Machine-learning estimates, not calculations

- BP(110)/ZnF2(110): ML-predicted r2SCAN+rVV10 work of separation 1 J/m²
- MoC(10-10)/Pd3S(001): ML-predicted r2SCAN+rVV10 work of separation 3.2 J/m²